Estimates, from a fitted model

compound | ML-estimated band gap [eV]
Ba0.4Ca0.6BF5: 10.87
KSm(PO3)2 [P21/c, No. 14]: 6.06
CsSi0.5Ge0.5BiS4: 2.05
Cd2.24In0.76As2: 0.43
Ba1.6934Yb0.0706H2.529I [P-3m1]: 2.66
SnTe0.8Se0.2: 0.21
RbZn4Sm5Se12: 2.02
Tl3As0.1In0.9S3: 1.80
Ba3In4O8.91S0.09: 2.95
BaCdCu2ZrSe5: 1.30
CsNb3Se2O12: 3.48
Ge0.48Sn0.52S: 1.36
Sb2Se1.59S1.41: 1.34
NaPrSe2: 2.76
Ag0.01Cu0.49GePb1.75S4: 1.54
LiZnSbSe3: 1.51
AgNaHgSiS4 [I-4, No. 82]: 2.31
Cs4YSb3Se7: 1.55
BaCuS2: 1.46
Sr2LuNbO6 [Fm-3m, No. 225]: 3.93
ScY3O6: 5.75
YMn0.83Ga0.17O3: 1.60
Hg2GeS4: 2.18
ScClO2: 3.91